A machine-learned model estimated all of the following values to approximate the stated functional; they are not calculations or measurements. Some random noise has been added.

ML-estimated r2SCAN predicts the bulk-to-interface segregation energy for the Nb_i defect at the junction of amorphous Hf0.7Ga0.3O1.85 and SiGe3(001) (remark: an idealized interface; a learned potential made the glass) to be about -1.3 eV.
The table lists the ML-estimated HSE06 pair dissociation energy (energy needed to split the neutral pair into isolated neutral defects) for substitutional H on the N site in the first coordination shell of the Ti_i defect in BN (F-43m) as 5.9 eV.
For the film-substrate work of separation (including relaxation, with the impurity remaining on the surface where it is more stable) of the CuPd(110)/YVO4(100) (zircon structure) boundary decorated with 1.1e15 atoms/cm² of S (remark: not checked against measurements), ML-estimated r2SCAN yields 0.2 J/m².
Checked the ML-estimated HSE06 defect-defect binding energy for the first-neighbour pair formed by an empty S lattice site and the As-on-W substitution in bulk 2H-WS2 (remark: all defects neutral) and got about 1.3 eV.
With the ML-estimated HSE06 functional, the defect binding energy (pair and separate parts all uncharged, positive means bound) for interstitial Mn as a nearest neighbour of a single Mn interstitial in zinc-blende GaP works out to 2.2 eV.
For the total binding energy (fully separated minus clustered, neutral charge states throughout) of the B3GaV cluster in germanium, ML-estimated HSE06 yields 1.0 eV.
The table lists the ML-estimated HSE06 neutral complex binding energy for a complex of Bi at a site normally held by Ge and an extra Sc atom between lattice sites at nearest-neighbour separation in SiGe, ordered as zinc blende (the real alloy is random) as about 0.1 eV.
Density functional theory with ML-estimated HSE06 puts the complex binding energy (sum of the two neutral formation energies minus that of the neutral pair) for interstitial Al directly beside La on the Si sublattice in SiGe, ordered as zinc blende (the real alloy is random) at 2.54 eV.
For S substituting for Ge at an interface site in the La5Si3/Ge(001) stack (remark: an idealized interface), the bulk-to-interface segregation energy expected from ML-estimated r2SCAN is -3.56 eV.
For the complex formed when the Cr_i defect joins the vacancy-centred Al4V cluster in silicon (remark: all defects neutral), ML-estimated HSE06 gives the binding energy of the added interstitial as 2.4 eV.
With the ML-estimated r2SCAN functional, the segregation energy (minimum dopant energy over interface sites minus its energy within the semiconductor) for the Ni3Ge/Si(001) heterointerface hosting an interstitial Cr atom (remark: an idealized interface) works out to about -1.6 eV.
The ML-estimated r2SCAN data give the relaxed adhesion energy (work per area to split the interface, minimized over which surface keeps the impurity) for an interface holding a sheet density of 2.4e14 P atoms per cm² between TiN(001) and fluorite-type NiSi2(110) (remark: not checked against measurements) as 0.4 J/m2.
For a system consisting of a pair of adjacent defects in fluorite CeO2 comprising substitutional Cd on the Ce site and Fe at an interstitial site, the ML-estimated HSE06 pair dissociation energy (energy needed to split the neutral pair into isolated neutral defects) is 3.7 eV.
ML-estimated HSE06 predicts the binding energy (drop in energy from two distant neutral defects to one neutral pair) for an interstitial H atom and Au on the Ge sublattice on neighbouring sites in SiGe, ordered as zinc blende (the real alloy is random) to be about 1.6 eV.
As for the first-neighbour pair formed by a single Cl interstitial and interstitial O in Ge (remark: all defects neutral), the binding energy with ML-estimated HSE06 comes out at 0.7 eV.
Property: work of separation; system: Ru(0001) in contact with Al2SiO5(001) (andalusite structure) across an interface containing 2/3 ML of F (remark: this method failed a lab check: a work of adhesion's change between two substrates); ML-estimated r2SCAN+rVV10 value: 1.1 J/m2.
Modelling the first-neighbour pair formed by the Re-on-Cu substitution and one Fe atom in an interstitial position in Cu2O with ML-estimated HSE06, one finds that the defect-pair binding energy (all species neutral, positive for attraction) is 2.09 eV.
The value we adopt for the ML-estimated r2SCAN interfacial work of separation of a layer of NiAl(110) on a substrate of ZrC(001) (rock salt structure) with Cl at an areal density of 8.3 nm^-2 sandwiched between them (remark: not checked against measurements) is 0.49 J/m2.
